Estimates from a network trained on simulations for known or invented materials:

K2Mo3Se18 (P21) by ML-HSEsol -> electronic permittivity 6.79
Cs4TlGa3Sn4B4O18 (P-1) by ML-r2SCAN -> electronic permittivity by r2SCAN 3.21
AgLiGa2Te2Se2 (C2) by ML-r2SCAN -> electronic permittivity by r2SCAN 7.19
ordered SiTe1.5Se0.5 (Cm) by ML-r2SCAN and r2SCAN+rVV10 -> electronic permittivity 6.33
ordered Ag2Te0.5S0.5 (P4mm) by ML-HSE06 -> electronic permittivity 8.02
K2Cu2HfSe4 (C2/m) by ML-r2SCAN -> electronic permittivity 7.75
HfMo2S8 (P-3m1) by ML-r2SCAN -> electronic permittivity by r2SCAN 9.6
SrNi4O8 (P-1) by ML-HSE06 -> electronic permittivity 5.67
La3Bi5O8I4F4 (Pmmm) by ML-r2SCAN -> electronic permittivity by r2SCAN 5.62
BaSrGeAu2Se7 (P21) by ML-r2SCAN -> electronic permittivity by r2SCAN 7.45
Lu2As3Pd3Au3S16 (P2) by ML-HSE06 -> electronic permittivity 6.82
La2Hf2SiO9 (C2/m) by ML-r2SCAN -> electronic permittivity 3.94